Compound, Symmetry, Method, Result
tetragonal Al₂InSc₂, P4/mbm, ML-r2SCAN, mean linear thermal expansion at 300 K 12.8 ppm/K
orthorhombic InBiBa₄O₈, Cmmm, ML-r2SCAN, mean linear thermal expansion at 300 K 11.7 ppm/K
cubic manganese sulfide, Fm3̄m, "ML-r2SCAN, quasi-harmonic to first order", mean linear thermal expansion at 300 K by r2SCAN 15.2 10⁻⁶/K
K12Zr3Al, Fm-3m, "ML-r2SCAN+rVV10, quasi-harmonic to first order", mean linear thermal expansion at 300 K by r2SCAN 29.2 10⁻⁶/K
Ba3Si6PtC, P21, ML-r2SCAN, mean linear thermal expansion at 300 K 11.2 ppm/K
monoclinic Au₃CuMg, C2/c, "ML-r2SCAN, quasi-harmonic to first order", mean linear thermal expansion at 300 K by r2SCAN 17.9 10⁻⁶/K
hexagonal Ni₂W, P6/mmm, "ML-r2SCAN, quasi-harmonic to first order", mean linear thermal expansion at 300 K by r2SCAN 7.8 10⁻⁶/K
tetragonal ZnMgS₂, P4₁2₁2, ML-r2SCAN+rVV10, mean linear thermal expansion at 300 K 5.1 ppm/K
tetragonal Ni₃Fe₄PSi₁₆, P4/mmm, "ML-r2SCAN, quasi-harmonic to first order", mean linear thermal expansion at 300 K by r2SCAN 8.5 10⁻⁶/K
tetragonal Cd₄NdGeAs₂P₃, I4̄2d, "ML-r2SCAN, quasi-harmonic to first order", mean linear thermal expansion at 300 K by r2SCAN 8.1 10⁻⁶/K
rhombohedral AgNa₄F₅, R3̄m, "ML-r2SCAN, quasi-harmonic to first order", mean linear thermal expansion at 300 K by r2SCAN 32.7 10⁻⁶/K
orthorhombic Au₂Ag₄CoV₅S₁₆, Pmm2, ML-r2SCAN, mean linear thermal expansion at 300 K 10.4 ppm/K
monoclinic TiGe₇O₁₆, P2, "ML-r2SCAN, quasi-harmonic to first order", mean linear thermal expansion at 300 K by r2SCAN 4.8 10⁻⁶/K
cubic Ca₃Ni, Pm3̄m, ML-r2SCAN, mean linear thermal expansion at 300 K 17.4 ppm/K
antiperovskite PtFe₃N, -, "ML-r2SCAN, quasi-harmonic to first order", mean linear thermal expansion at 300 K by r2SCAN 10.6 10⁻⁶/K
orthorhombic Ga₃La₄Ge, Pmm2, ML-r2SCAN, mean linear thermal expansion at 300 K 11.9 ppm/K